# Estimates from a network trained on simulations for real and hypothetical materials

At the ML-r2SCAN meta-GGA level, Sc5Co4In (space group P4/mmm) shows a plasma energy of 3.48 eV.
At the ML-r2SCAN meta-GGA level, ZnAu$_{2}$Ca$_{3}$ (space group P4/mmm) shows a plasma energy of 5.97 eV.
According to ML-r2SCAN meta-GGA, Sn$_{2}$PtCr (space group P4/nmm) has a plasma energy of 4.18 eV.
At the ML-r2SCAN meta-GGA level, Ta$_{12}$LaCa$_{2}$O$_{18}$ (space group P$\bar{6}$m2) shows a plasma energy of 2.00 eV.
At the ML-r2SCAN meta-GGA level, IrRh$_{3}$Y$_{2}$Ge$_{4}$ (space group P$\bar{4}$m2) shows a plasma energy of 4.22 eV.
At the ML-r2SCAN meta-GGA level, ScCu5In7 (space group Imm2) shows a plasma energy of 4.61 eV.
According to ML-r2SCAN meta-GGA, GaPt$_{3}$Sr$_{3}$ (space group Cmcm) has a plasma energy of 3.03 eV.
According to ML-r2SCAN meta-GGA, Pt$_{13}$Pd$_{4}$In$_{6}$Cr$_{2}$Ba$_{3}$ (space group P3m1) has a plasma energy of 2.54 eV.